Estimated by a model fitted to DFT

We ran ML-estimated r²SCAN+rVV10 on HgIn(01-12)/Pd5B2(100) and found that its W_sep is 2.61 J/m2.

When Ni3Ge(100)/InTaO4(010) is calculated with ML-estimated r²SCAN+rVV10 (remark: this method failed a lab check: work of separation), the W_sep is 2.18 J/m2.

We ran ML-estimated r²SCAN+rVV10 on Cr5B3(001)/TiGa3(001) and found that its W_sep is 5.54 J/m2.

We ran ML-estimated r²SCAN+rVV10 on ZnWO4(010)/LaVO4(010) and found that its W_sep is 0.6 J/m2.

We ran ML-estimated r²SCAN+rVV10 on MnPd(110)/LaOS(110) (remark: this method failed a lab check: work of separation) and found that its W_sep is 1.32 J/m2.

We ran ML-estimated r²SCAN+rVV10 on P-31m Li2ZrF6(10-10) on P63/mmc BN(0001) and found that its W_sep is 0.25 J/m2.

When Ca2SnO4(101)/InSb(110) is calculated with ML-estimated r²SCAN+rVV10, the W_sep is 0.71 J/m2.

When Mg(0001)/Hf5Ge3(0001) is calculated with ML-estimated r²SCAN+rVV10, the W_sep is 2.2 J/m2.

We ran ML-estimated r²SCAN+rVV10 on Pm-3m TmIn3(110) on Pm-3m YMg(100) and found that its W_sep is 2.31 J/m2.

We ran ML-estimated r²SCAN+rVV10 on I4/mmm VNi3(001) on I4/mmm NbPd3(001) and found that its W_sep is 5.08 J/m2.

When AsS2(100)/Ba2OTe(001) is calculated with ML-estimated r²SCAN+rVV10, the W_sep is 0.44 J/m2.

We ran ML-estimated r²SCAN+rVV10 on the Pt3Sn(111)/Ti-terminated 211 MAX-structured Ti2GaC(0001) interface (remark: this method has passed no lab check, and failed one on pairs that react) and found that its W_sep is 4.96 J/m2.

When Pt2Te3(0001)/Nb4O5(201) is calculated with ML-estimated r²SCAN+rVV10, the W_sep is 1.11 J/m2.

We ran ML-estimated r²SCAN+rVV10 on Ca4Al6O13(100)/SnO(001) and found that its W_sep is 0.31 J/m2.

We ran ML-estimated r²SCAN+rVV10 on Pt(001) on YAlO3(100) (orthorhombic perovskite structure) (remark: this method failed a lab check: a work of adhesion's change between two substrates) and found that its W_sep is 1.58 J/m2.

When ScAlN2(110) [wurtzite (10-10)]/cubic CdS(110) is calculated with ML-estimated r²SCAN+rVV10, the W_sep is 1.3 J/m2.